At the ML-RPBE level, the (100) surface of ZrC (Fm-3m) shows an E_ads(H) from RPBE of -0.50 eV.
According to ML-r²SCAN, a neutral Va_Ir center in ZrIr2Pd (P4/mmm, No. 123) (Ir-rich growth conditions) has a defect formation enthalpy ΔHf of 2.17 eV.
According to ML-r²SCAN+rVV10, BeTiSe3 (Cmcm, No. 63) has a predicted energy gap of 0.00 eV.
According to ML-r²SCAN+rVV10 with HSE06 band edges, α2-Ti3Al(10-10) on top of tetragonal MnF2(101) (remark: this method failed a lab check) has an electron injection barrier of 2.07 eV.
At the ML-r²SCAN level, calcium scandium silicate (C222, No. 21) shows a formation enthalpy of -3.44 eV/atom.
At the ML-r²SCAN+rVV10 with HSE06 band edges level, a Pb(111) contact to WSi2N4 monolayer (remark: this method failed a lab check) shows an electron injection barrier of 0.64 eV.
At the ML-r²SCAN level, Sr2PaAs3 (C2/m, No. 12) shows a clamped-ion dielectric permittivity ε(∞) of 11.0.
At the ML-r²SCAN+rVV10 level, Cs2LiLaAs2 (P-31m, No. 162) shows an effective mass of electrons of 0.58 m_0.